Surrogate-model predictions for known or invented materials (not simulated directly)

Q: What does ML-RPBE give for the (11-20) face of K₂Mo₉N₁₂ (space group P-31m)?
A: The DFT (RPBE) adsorption energy for H* is -0.73 eV.

Task: estimate the ML model of the study of adsorption in HSE06+D4 (starting from r2SCAN's structures) result for the (131) face of Hf₅TiP₆ (space group C2/m).
Answer: adsorption energy E_ads of CO calculated using HSE06 with the D4 dispersion correction -1.13 eV